ML estimates for materials that may not exist (not simulated directly)

We ran ML-r2SCAN meta-GGA on CaZnSi$_4$ (Pmma) and found that its G is 44.7 GPa. We ran ML-r2SCAN+rVV10 on BaSr$_2$CaS$_4$ (P2/m) and found that its G is 33.6 GPa. We ran ML-r2SCAN+rVV10 on tin selenide (SnSe) (C2/m) and found that its G is 15.6 GPa. When Ca$_3$Zr$_4$NiB$_{12}$Mo$_9$ (P$\bar{6}$) is calculated with ML-r2SCAN meta-GGA, the G is 91 GPa. When Sc$_4$Pd$_2$HfGa (R$\bar{3}$m) is calculated with ML-r2SCAN meta-GGA, the G is 37.5 GPa. We ran ML-r2SCAN meta-GGA on Sc$_3$Ni$_4$Al$_2$ (P$\bar{3}$m1) and found that its G is 46.5 GPa. We ran ML-r2SCAN meta-GGA on Sc3Ru4Sn2 (I4mm) and found that its G is 75 GPa. We ran ML-r2SCAN meta-GGA on YAlGa3Ge3N7 (P-1) and found that its G is 80 GPa. We ran ML-r2SCAN+rVV10 on SnYCuS3 (Pnma, orthorhombic) and found that its G is 29.3 GPa. We ran ML-r2SCAN+rVV10 on K6Na5Mg3ICl16 (R-3m) and found that its G is 13.9 GPa. We ran ML-r2SCAN meta-GGA on Li$_3$LuCl$_6$ (C2) and found that its G is 12.2 GPa. We ran ML-r2SCAN+rVV10 on RbBeSbTe$_3$ (P2$_1$/m) and found that its G is 12.7 GPa.